Machine-learning estimates, not calculations

## Si (space group Fd-3m), migration of interstitial Sb, diamond-cubic, charge -1
ML-r2SCAN results
migration barrier: 0.84 eV

## zinc-blende GaP (space group F-43m), Ba on the Ga sublattice and the S_P substitutional defect on neighbouring sites
ML-predicted HSE06 results
remark: shallow levels aren't counted
distance of the +1/0 level below the conduction band: 2.08 eV

## litharge-type SnO, interstitially diffusing Hf carrying total charge +3
surrogate r2SCAN results
migration barrier: 1.16 eV

## rutile GeO2, Ta-on-Ge substitution adjacent to the C-on-O substitution
ML-estimated HSE06 results
binding energy, neutral complex from neutral partners: 1.92 eV

## cubic BN, Li on B's site next to Mg on B's site
estimated HSE06 results
fixed-charge binding energy for Li_B(0) + Mg_B(-1) → Li_B–Mg_B(-1): 1.09 eV

## 4H-SiC (space group P63mc), S_Si substitutional defect next to substitutional Au on the Si site
surrogate HSE06 results
binding energy (positive if they attract) (Au_Si(-2) + S_Si(+2) → Au_Si–S_Si(0)): 2.18 eV

## alpha-Al2O3 (space group R-3c), Be on the Al sublattice adjacent to the I_O substitutional defect
ML-estimated HSE06 results
remark: shallow levels aren't counted
thermodynamic +2/+1 level above the valence band: 1.42 eV

## zinc-blende ZnTe, first-neighbour pair formed by Mo at a site normally held by Zn and an interstitial Na atom
estimated HSE06 results
binding energy for Mo_Zn(0) + Na_i(+1) → Mo_Zn–Na_i(+1): 0.18 eV

## monoclinic HfO2, Re on Hf's site next to interstitial K
ML-HSE06 results
fixed-charge binding energy for Re_Hf(+3) + K_i(+1) → Re_Hf–K_i(+4): -0.36 eV

## rutile SnO2 (space group P42/mnm), sodium on the tin site paired with phosphorus substituting for tin
surrogate HSE06 results
complex binding energy, Na_Sn(-3) + P_Sn(+1) → Na_Sn–P_Sn(-2): 1.8 eV

## bixbyite In2O3, molybdenum at an indium site beside molybdenum replacing an indium atom
ML-HSE06 results
binding energy with pair and constituents neutral: -0.67 eV

## cubic Sc2O3 (space group Ia-3), Ni occupying one Sc site as a nearest neighbour of Cl at a site normally held by O
surrogate HSE06 results
binding energy (positive if they attract) (Cl_O(+1) + Ni_Sc(-1) → Cl_O–Ni_Sc(0)): 1.3 eV